Calculated results with some random noise added

A complex of a Zr dopant on a Hf site and an Y dopant on a Hf site in monoclinic hafnium oxide in #14 was studied in approximate HSE, where its binding energy for Y_{Hf}⁰ + Zr_{Hf}⁰ -> (Y_{Hf}-Zr_{Hf})⁰ (energy released on pairing) equals -0.04 eV.